Estimated by a model fitted to DFT

compound; symmetry; system; functional; result
bixbyite In2O3; -; carbon substituting for indium paired with sulfur substituting for oxygen; ML-HSE06; charge-conserving binding energy for C_In(+1) + S_O(+6) → C_In–S_O(+7) 0.98 eV
monoclinic ZrO2; -; Hf-on-Zr substitution next to one Cl atom in place of a host O atom; ML-predicted HSE06; binding energy (positive if they attract) (Fermi level at the host's own trapped hole's level) -0.04 eV
anatase TiO2; I41/amd; vacancy of Ti next to interstitial Mn; ML-HSE06; binding energy (Fermi level at the host's own trapped hole's level) -1.86 eV
rutile SnO2; -; Ni in place of one Sn atom paired with a V_O vacancy; surrogate HSE06; fixed-charge binding energy for Ni_Sn(-1) + v_O(+2) → Ni_Sn–v_O(+1) 1.81 eV
diamond (C); -; nearest-neighbour configuration of the Ga_C substitutional defect and the As_C substitutional defect; surrogate HSE06; binding energy (positive if they attract) (As_C(+1) + Ga_C(-1) → As_C–Ga_C(0)) -0.26 eV
zinc-blende GaP; F-43m; Y_Ga-Zr_Ga complex; surrogate HSE06; binding energy for E_F pinned at the valence band's top 0.08 eV
monoclinic HfO2; -; Nb on Hf's site next to interstitial Li; surrogate HSE06; binding energy (positive if they attract) (Fermi level at the host's own trapped hole's level) -0.09 eV
rutile GeO2; -; N-on-O substitution paired with Na occupying one Ge site at nearest-neighbour distance; estimated HSE06; binding energy of the complex formed via N_O(0) + Na_Ge(-2) → N_O–Na_Ge(-2) 0.35 eV
wurtzite GaN; -; complex of a W_Ga substitution and a F_i interstitial; ML-estimated HSE06; binding energy with the Fermi level at the valence band's top 0.24 eV
alpha-quartz SiO2; P3221; interstitial Be next to a Cr_i interstitial; estimated HSE06; binding energy of the complex formed via Be_i(0) + Cr_i(-1) → Be_i–Cr_i(-1) 0.81 eV
diamond cubic Si; -; Cl substituting for Si directly beside an interstitial H atom; estimated HSE06; pair binding energy for a Fermi level at the valence band's top 1.07 eV
α-CaF2; -; complex of O substituting for F and substitutional Se on the F sublattice; ML-HSE06; binding energy of the neutral pair 1.73 eV
wurtzite ZnO; -; nearest-neighbour configuration of Ga occupying one O site and a single Zn vacancy; ML-estimated HSE06; Fermi-level-dependent binding energy at the conduction band's bottom 1.66 eV
4H-SiC; -; P on the C sublattice and Ga at a site normally held by C side by side; estimated HSE06; binding energy (positive if they attract) (between neutral defects) 2.32 eV
HfSiO4; I41/amd; first-neighbour pair formed by a single Zn atom replacing Si and H at an interstitial site; ML-predicted HSE06; fixed-charge binding energy for Zn_Si(0) + H_i(+1) → Zn_Si–H_i(+1) 0.85 eV
α-Al2O3; -; one F atom in place of a host O atom adjacent to the Ni interstitial; ML-HSE06; binding energy (positive if they attract) (Fermi level at mid-gap) 0 eV